MoO3 (100) [Pnma] with a CaTiO3 (001) [Pnma] overlayer; ML-r2SCAN+rVV10 with HSE06 band edges; VBM of CaTiO3 relative to MoO3: 1.93 eV
Sr5Ta3Mn8V2Co12 [#156]; ML-DFT (r2SCAN); estimated band gap: 0.00 eV
BaMoO3 (100) [Pm-3m]/Ag2MoO4 (110) [Fd-3m] interface; ML-r2SCAN+rVV10 with HSE06 band edges (remark: this method failed a lab check); n-type Schottky barrier height: 1.28 eV
Cd5Cu22O27 [#44]; ML-PBE0; formation energy from the elements: -0.79 eV atom⁻¹